Learned estimates of DFT results for materials that may not exist (not simulated directly)

* Si–Ti–Bi–O glass (17 at.% Si, 10 at.% Ti, 7.6 at.% Bi and 65.4 at.% O): ML-r2SCAN+rVV10 (remark: a learned potential made the glass) modulus of elasticity 66 GPa
* KLuZn₃Ge₃F₂₆ (C2/c): ML-PBE0 high-frequency dielectric constant 2.17
* glassy WNiBP (atomic ratio W:Ni:B:P = 44:35:15:6): ML-DFT (r2SCAN) (remark: a learned potential made the glass; the modulus is about 15% above a fully relaxed glass's) modulus of elasticity 204 GPa
* cubic FeSi(100) covered by rock-salt KI(110): ML-r2SCAN+rVV10 with HSE06 band edges valence band discontinuity ΔEv (positive if higher in KI) -2.05 eV